Estimated by a model fitted to DFT

trigonal SrMg2As2 (10-11) with an orthorhombic cobalt monoboride (001) overlayer was studied in ML-predicted r2SCAN+rVV10 (remark: this method failed a lab check: work of separation), where its interfacial work of separation equals 1.58 J/m². Within ML-predicted r2SCAN+rVV10, Td-TaIrTe4 (001) with an orthorhombic Y4C5 (010) overlayer is found to have an interfacial work of separation of 1.32 J/m². Within ML-predicted r2SCAN+rVV10, P42/mnm CrO2(110) on Pm-3m ScPt3(110) is found to have an interfacial work of separation of 2.39 J/m². Within ML-predicted r2SCAN+rVV10, P63/mmc C(0001) on P6222 CrSi2(10-10) (remark: this method failed a lab check: work of separation) is found to have an interfacial work of separation of 1.02 J/m². hexagonal PtSn (10-11) with a hexagonal zinc (0001) overlayer was studied in ML-predicted r2SCAN+rVV10, where its interfacial work of separation equals 2.21 J/m². monoclinic Ta2Se3 (10-1) with an orthorhombic AuSn4 (010) overlayer was studied in ML-predicted r2SCAN+rVV10, where its interfacial work of separation equals 0.45 J/m². Within ML-predicted r2SCAN+rVV10, rhombohedral calcium carbonate (0001) with a corundum-type Mg4Nb2O9 (0001) overlayer is found to have an interfacial work of separation of 1.22 J/m². hexagonal manganese arsenide (10-10) with a hexagonal beryllium (10-10) overlayer was studied in ML-predicted r2SCAN+rVV10, where its interfacial work of separation equals 1.91 J/m². Fm-3m Co(110) on I-42d ZnSiAs2(110) was studied in ML-predicted r2SCAN+rVV10 (remark: this method failed a lab check: work of separation), where its interfacial work of separation equals 2.52 J/m². Within ML-predicted r2SCAN+rVV10, cubic ruthenium disulfide (100) with a cubic ScAuSn (100) overlayer is found to have an interfacial work of separation of 1.22 J/m². Within ML-predicted r2SCAN+rVV10, corundum-type chromia (10-11) with a fcc copper (110) overlayer (remark: this method failed a lab check: work of separation) is found to have an interfacial work of separation of 1.92 J/m². orthorhombic cobalt monoboride (210) with a cubic Laves phase YPt2 (100) overlayer was studied in ML-predicted r2SCAN+rVV10, where its interfacial work of separation equals 3.25 J/m². Within ML-predicted r2SCAN+rVV10, P-3m1 Er2O2Se(0001) on Fm-3m CeO2(111) is found to have an interfacial work of separation of 2.24 J/m². P63/mmc Tb(0001) on I4/mcm CoSn2(101) was studied in ML-predicted r2SCAN+rVV10, where its interfacial work of separation equals 2.86 J/m². Within ML-predicted r2SCAN+rVV10, tetragonal zirconium monosulfide (001) with a hexagonal manganese bismuth (10-10) overlayer is found to have an interfacial work of separation of 0.44 J/m². orthorhombic molybdenum digermanide (100) with a hexagonal Pt2B (10-10) overlayer was studied in ML-predicted r2SCAN+rVV10, where its interfacial work of separation equals 3.11 J/m². titanium dioxide (101) [P4_2/mnm] with a hcp erbium (10-10) overlayer was studied in ML-predicted r2SCAN+rVV10 (remark: this method failed a lab check: work of separation), where its interfacial work of separation equals 3.4 J/m². cubic iron monosilicide (110) with an orthorhombic SrSn (111) overlayer was studied in ML-predicted r2SCAN+rVV10 (remark: this method failed a lab check: work of separation), where its interfacial work of separation equals 1.84 J/m². F-43m InP(111)B on Fm-3m Li2Te(111) was studied in ML-predicted r2SCAN+rVV10, where its interfacial work of separation equals 0.67 J/m². Within ML-predicted r2SCAN+rVV10, sodium (110)/potassium bromide (110) (remark: this method failed a lab check: a work of adhesion's change between two substrates) is found to have an interfacial work of separation of 0.22 J/m². Within ML-predicted r2SCAN+rVV10, strontium (111)/rhenium diboride (10−10) (remark: this method has passed no lab check, and failed one on pairs that react) is found to have an interfacial work of separation of 2.54 J/m². I4/mmm VNi3(101) on Fm-3m Co2FeAl(111) was studied in ML-predicted r2SCAN+rVV10, where its interfacial work of separation equals 5.53 J/m². Within ML-predicted r2SCAN+rVV10, orthorhombic Ru2Si (001) with an orthorhombic Ir2Si (100) overlayer is found to have an interfacial work of separation of 4.49 J/m². Within ML-predicted r2SCAN+rVV10, I4/mcm Nb5Si3(100) on Pm-3m FeNi3(100) is found to have an interfacial work of separation of 4.86 J/m². cubic zirconium nitride (100) with an orthorhombic zirconium monosilicide (111) overlayer was studied in ML-predicted r2SCAN+rVV10, where its interfacial work of separation equals 2.14 J/m². body-centered cubic silver phosphate (100) with a face-centered cubic palladium (100) overlayer was studied in ML-predicted r2SCAN+rVV10 (remark: this method failed a lab check: work of separation), where its interfacial work of separation equals 1.91 J/m². I4/mcm Fe2B(001) on R-3m LiPb(11-20) was studied in ML-predicted r2SCAN+rVV10, where its interfacial work of separation equals 2.05 J/m². Within ML-predicted r2SCAN+rVV10, indium (101)/barium oxide (001) (remark: this method failed a lab check: a work of adhesion's change between two substrates) is found to have an interfacial work of separation of 0.74 J/m². cubic ruthenium monosilicide (100) with a cubic aluminum phosphide (100) overlayer was studied in ML-predicted r2SCAN+rVV10, where its interfacial work of separation equals 2.58 J/m². orthorhombic scandium monosilicide (010) with a hexagonal lanthanum (0001) overlayer was studied in ML-predicted r2SCAN+rVV10, where its interfacial work of separation equals 1.88 J/m². B1 potassium iodide (100) with an α-Li2O (111) overlayer was studied in ML-predicted r2SCAN+rVV10, where its interfacial work of separation equals 0.22 J/m². rhombohedral bismuth selenide (0001) with a tetragonal dimolybdenum nitride (001) overlayer was studied in ML-predicted r2SCAN+rVV10 (remark: this method failed a lab check: work of separation), where its interfacial work of separation equals 1.36 J/m².